Machine-learning estimates for materials that may not exist

Cu3Sn(021) [Pmmn] on BaCu2O2(100) [I41/amd] by ML-r2SCAN+rVV10 (remark: this method failed a lab check) => work of separation 1.23 J/m²